Zr₀.₇La₀.₃O₁.₁₃N₀.₄₈ in contact with GaN; ML-r2SCAN with hybrid band edges (remark: a learned potential made the glass; this method failed a lab check); conduction band discontinuity (Zr₀.₇La₀.₃O₁.₁₃N₀.₄₈ relative to GaN): 0.96 eV